Machine-learning estimates, not calculations

alpha-SnO (space group P4/nmm), first-neighbour pair formed by B at a site normally held by Sn and the As-on-O substitution by estimated HSE06 -> binding energy (positive if they attract) (Fermi level at the valence band's top) 1.28 eV
α-Al2O3, nearest-neighbour configuration of a single I atom replacing O and interstitial Na by ML-estimated HSE06 (remark: shallow levels aren't counted) -> E(+3/+2) − E_VBM 0.36 eV
bulk 2H-MoS2, Re on Mo's site next to W on Mo's site by ML-predicted HSE06 -> binding energy, neutral complex from neutral partners -0.17 eV
hexagonal La2O3, Ge occupying one La site as a nearest neighbour of Ag substituting for La by surrogate HSE06 (remark: shallow levels aren't counted) -> -1/-3 ionization level above the VBM 3.6 eV
Ge-I, Mn_Ge-C_i complex by ML-HSE06 (remark: shallow levels aren't counted) -> 0/-1 level relative to the VBM 0.47 eV
monoclinic HfO2 (space group P21/c), Al_Hf-Cu_Hf complex by ML-predicted HSE06 -> Fermi-level-dependent binding energy at the conduction band's bottom -0.08 eV
wurtzite GaN, substitutional Be on the Ga site in the first coordination shell of one N atom in an interstitial position by ML-predicted HSE06 -> pair binding energy (Be_Ga(-1) + N_i(0) → Be_Ga–N_i(-1)) 0.94 eV
InP, substitutional Cl on the P sublattice diffusing with a P vacancy, q = +1, zinc-blende by ML-predicted HSE06 -> energy barrier for diffusion (excluding formation) 2.25 eV